Calculated results with some random noise added

polar orthorhombic HfO2, nearest-neighbor pair of Zr substituting for Hf and Ti replacing a Hf atom | approximate HSE06 | reaction energy gain for Ti_Hf(+1) + Zr_Hf(0) → Ti_Hf–Zr_Hf(+1) 0.04 eV
4H-SiC in P63mc, nearest-neighbour configuration of one Ge atom in place of a host Si atom and a vacancy left by a missing Si atom | approximate HSE06 (remark: Ge_Si–v_Si can rearrange into a lower defect; v_Si can rearrange into a lower defect) | binding energy of the complex formed via Ge_Si(0) + v_Si(-2) → Ge_Si–v_Si(-2) -0.27 eV
alpha-quartz SiO2 in P3221, P replacing a Si atom next to interstitial O | approximate HSE06 | binding energy (positive if they attract) (between neutral defects) 3.69 eV
sapphire (Al2O3), F on O's site next to La on Al's site | approximate HSE06 | complex binding energy for total charge -1 1.73 eV
silicon, Se on Si's site next to Zn on Si's site | approximate HSE06 | binding energy, neutral complex from neutral partners 2.7 eV